Estimates for ideal, clean interfaces

crystal & method & remark & work of interfacial separation [J m⁻²] \\
\hline
Ba2ZnN2(110)/InP(110) junction & estimated r²SCAN+rVV10 & - & 0.9 \\
Ag2GeO3(001)/KAlF4(001) junction & estimated r²SCAN+rVV10 & - & 0.21 \\
Pnma CaSnO3(100) on F-43m ZnSe(110) & estimated r²SCAN+rVV10 & - & 1.23 \\
P-3m1 CaZn2P2(0001) on Immm Sr2PdO3(001) & estimated r²SCAN+rVV10 & - & 0.97 \\
BaAg5(11-21)/tetragonal MoO2(100) junction & estimated r²SCAN+rVV10 & - & 1.28 \\
PaAs2(001)/Si(100) junction & estimated r²SCAN+rVV10 & this method failed a lab check: work of separation & 1.76 \\
WSi2(001)/HfN(100) junction & estimated r²SCAN+rVV10 & - & 3.05 \\
Gd2BiO2(101)/Pd20Te7(11-20) junction & estimated r²SCAN+rVV10 & - & 1.51 \\
TiN(100)/LaSn3(100) junction & estimated r²SCAN+rVV10 & - & 1.11 \\
F-43m TiPtGe(110) on I-42d CdSiAs2(101) & estimated r²SCAN+rVV10 & - & 1.61 \\
Cu(110)/ZrSiS(001) junction & estimated r²SCAN+rVV10 & - & 1.47 \\
Pm-3m ThRh3(100) on Fm-3m Li2S(110) & estimated r²SCAN+rVV10 & this method failed a lab check: work of separation & 1.83 \\